Estimated by a model fitted to DFT

* wurtzite zinc oxide in P63mc, #186, complex formed by B replacing Zn and Cl replacing O: surrogate HSE06 hybrid DFT association energy (energy cost of separating the pair) for neutral defects -0.3 eV
* α-calcium difluoride, nearest-neighbor Zn_Ca–Cd_Ca pair: ML-predicted HSE06 hybrid DFT (remark: shallow levels aren't counted) Ec − ε(3+/2+) 9.35 eV
* monoclinic HfO2 in P21/c, Hf on O's site next to a vacancy of Hf: ML-HSE06 hybrid DFT (remark: shallow levels aren't counted) ε(0/2-) − Ev 3.79 eV
* zircon-type hafnium(IV) silicate in I4_1/amd, interstitial Lu diffusion, 3+ charge state: ML-predicted r2SCAN meta-GGA migration barrier 1.33 eV